# A fitted model's guesses for possibly hypothetical materials

Sc5Ga9Pd10 (space group P63/mcm) | ML-r²SCAN | average linear thermal expansion coefficient at 300 K: 13.2 ppm/°C
Be2N2Ra (space group No. 140) | ML-r²SCAN, quasi-harmonic to first order | mean linear thermal expansion coefficient at 300 K from r2SCAN: 10.2 ppm/°C
Gd2Os7 (space group No. 166) | ML-r²SCAN, quasi-harmonic to first order | mean linear thermal expansion coefficient at 300 K from r2SCAN: 6.4 ppm/°C
Co4Ni8Ag3Os12Au9 (space group Cmcm) | ML-r²SCAN, quasi-harmonic to first order | mean linear thermal expansion coefficient at 300 K from r2SCAN: 11.7 ppm/°C
Cd3OTe2 (space group No. 156) | ML-r²SCAN+rVV10 | average linear thermal expansion coefficient at 300 K: 5.3 ppm/°C
lead(II) oxide (PbO) (space group No. 225) | ML-r²SCAN+rVV10 | average linear thermal expansion coefficient at 300 K: 19.1 ppm/°C
Mn7V (space group Im-3m) | ML-r²SCAN | average linear thermal expansion coefficient at 300 K: 15.5 ppm/°C
CdS2Se2Zn3 (space group No. 215) | ML-r²SCAN | average linear thermal expansion coefficient at 300 K: 7.0 ppm/°C
CrGa (space group No. 198) | ML-r²SCAN | average linear thermal expansion coefficient at 300 K: 19.7 ppm/°C
CuPd (space group No. 221) | ML-r²SCAN, quasi-harmonic to first order | mean linear thermal expansion coefficient at 300 K from r2SCAN: 13.6 ppm/°C
Ta10TiBe8Si (space group P-421m) | ML-r²SCAN, quasi-harmonic to first order | mean linear thermal expansion coefficient at 300 K from r2SCAN: 6.4 ppm/°C
OW2Zn (space group No. 143) | ML-r²SCAN, quasi-harmonic to first order | mean linear thermal expansion coefficient at 300 K from r2SCAN: 6.7 ppm/°C
triniobium aluminide (Nb3Al) (space group No. 194) | ML-r²SCAN | average linear thermal expansion coefficient at 300 K: 6.8 ppm/°C
Cu4HgMgO8 (space group No. 59) | ML-r²SCAN+U | average linear thermal expansion coefficient at 300 K: 8.6 ppm/°C
As2Ca4Cs2Si (space group No. 139) | ML-r²SCAN | average linear thermal expansion coefficient at 300 K: 18.2 ppm/°C
NbIr5Sn2 (space group I4/mmm) | ML-r²SCAN | average linear thermal expansion coefficient at 300 K: 8.5 ppm/°C